Si2Zr2N3 [C2/m, No. 12] / ML-r2SCAN / Debye temperature: 627 K
Pd8V2Sn [C2/m, No. 12] / ML-r2SCAN / Debye temperature: 309 K
Ti5Mn6Al [Immm, No. 71] / ML-r2SCAN / Debye temperature: 434 K
C3H15Cl3MnIO3As [P21] / ML-r2SCAN+rVV10 / Debye temperature: 261 K